Calculated results with some random noise added

With approximate HSE06, we obtain for a single C atom replacing O directly beside one Zn atom in place of a host Al atom in α-Al2O3 (remark: C_O–Zn_Al(+5) may not be converged; C_O–Zn_Al(+3) has rearranged away from the named sites; the host may rearrange around C_O–Zn_Al(+5)) an energy of the +5/+3 transition above the valence band top of 1.12 eV.
With approximate HSE06, we obtain for gallium replacing a silicon atom in α-quartz SiO2 a thermodynamic charge transition level (+1/0) from the valence band of -0.33 eV.
Calculations on the N vacancy immediately neighbouring C at a site normally held by N in BN (F-43m) with approximate HSE06 (remark: C_N–v_N can rearrange into a lower defect) yield a thermodynamic 0/-1 level above the valence band of 4.74 eV.
Calculations on the first-neighbour pair formed by the C-on-O substitution and Cu at an interstitial site in monoclinic HfO2 with approximate HSE06 (remark: the host may rearrange around C_O–Cu_i(-3); a level of C_O–Cu_i may be missing) yield a ε(-1/-3) referenced to the valence band edge of 5.56 eV.